Rough figures, taken from calculations and perturbed at random

Crystal	Case	Method	Remark	Result
AlAs	vacancy-assisted Se on As sites (with V_As) in the -2 charge state, zinc-blende	approximate r2SCAN	-	long-range migration barrier (in all three dimensions) 3.29 eV
SiC	interstitial Zr carrying total charge 0, 4H, unpaired electrons: 2	approximate r2SCAN	If the spin changes on the way, to 0 unpaired electrons, the barrier in r2SCAN could be as low as 1.45 eV; If the spin changes on the way, to 0 unpaired electrons, the barrier in HSE06 could be as low as 1.50 eV	diffusion barrier (within the (0 0 1) plane) 1.95 eV